# Surrogate-model predictions for materials that may not exist

crystal & symmetry & theory & remark & result \\
\hline
NiGa/ZrO2 stack & - & ML-r2SCAN & a learned potential made the glass; this method failed a lab check & effective work function 4.06 eV \\
triclinic CsSrLi3SbP9 & P-1 & ML-r2SCAN+rVV10 & - & electron effective mass m* 0.79 mₑ \\
Si16H12F3PO2 & P-1 & ML-r2SCAN+rVV10 & - & effective hole mass 2.06 mₑ \\
orthorhombic Gd3NbO7(100) on a t-HfO2(001) substrate & - & ML-r2SCAN+rVV10 & this method failed a lab check & separation work 1.63 J/m² \\
tetragonal germanium diarsenide & P-42_1m & ML-r2SCAN & - & high-frequency dielectric constant ε_∞ 12.4 \\
tetragonal Ra2CdGeTe4(0 0 1) slab & I-42m & ML-RPBE & - & OH adsorption energy (RPBE) 0.20 eV \\
amorphous Si54Al30Ni16 oxide & - & ML-r2SCAN with HSE06's shift & a learned potential made the glass; this method failed a lab check & predicted band gap energy by the Tauc method 5.19 eV \\
rhombohedral K2Li4LuNpO7 & R3m & ML-HSE06 & - & predicted E_g 2.99 eV \\